# Output of a DFT surrogate for materials that may not exist (not simulated directly)

AgCuCaAsP2 (Iba2, #45)
functional: ML-DFT (r2SCAN)
formation energy: -0.4 eV/atom

ZrHf2S5Se (P2_1/c, #14)
functional: ML-hybrid DFT (HSE06)
predicted band gap: 1.5 eV

HfCs2Br2Cl4 (C2/m, #12)
functional: ML-hybrid DFT (HSE06)
predicted band gap: 4.9 eV

Nb4GeC2As (P-6m2, #187), (0001) surface
functional: ML-DFT (r2SCAN)
work function: 5.3 eV

Re2Rb4O9 (C2/c, #15)
functional: ML-hybrid DFT (HSE06)
electronic permittivity: 2.7

P3Te2O12 (R-3), interstitial P
functional: ML-DD-RSH-CAM
remark: further charges may be stable
transition level above valence band (0/-1): 3.0 eV

amorphous B13Fe60Nb27
functional: ML-DFT (r2SCAN)
remark: a learned potential made the glass
density: 7.8 g/cm³

amorphous Co51Ge26Li23 oxide
functional: ML-r2SCAN+rVV10
remark: a learned potential made the glass
density: 4.5 g/cm³

titanium disulfide (TiS2) (P-3m1, #164), substitutional chlorine on the sulfur site (Cl_S), under the most favorable growth conditions for the defect
functional: ML-r2SCAN+rVV10 with HSE06 band edges
remark: further charges may be stable
formation energy with Fermi level in mid gap: 0.0 eV

Fm-3m Al(100) on Fddd CoGe2(111)
functional: ML-r2SCAN+rVV10
remark: this method failed a lab check
work of separation: 2.0 J/m²

ScCo on an AlAs(001) substrate
functional: ML-r2SCAN with HSE06 band edges
remark: this method failed a lab check
electron barrier: 0.6 eV

amorphous Hf0.86Al0.1Si0.04OxNy (N/(N+O) = 0.09)
functional: ML-r2SCAN+rVV10
remark: a learned potential made the glass
density: 8.9 g/cm³

ScGaSiO5 (P4mm)
functional: ML-DFT (r2SCAN)
mean lattice thermal conductivity with one isotope of each element at 300 K by the Boltzmann equation in r2SCAN: 9 W/(m K)

Cu3Li2Ge (R-3m, #166), (01-12) surface
functional: ML-RPBE
adsorption energy of N by RPBE: 0.8 eV

a-SiO2/a-HfO2 interface with P–Ba oxide interlayer (cation ratio 75:25)
functional: ML-DFT (r2SCAN)
remark: a learned potential made the glass; this method failed a lab check; the HfO2 is largely crystalline
threshold shift: -0.75 V

AgAuF4(100) [I4/mcm]/ZnSiAs2(101) [I-42d] stack, lattice match 2
functional: ML-r2SCAN+rVV10 with HSE06 band edges
valence offset (film less substrate): -1.4 eV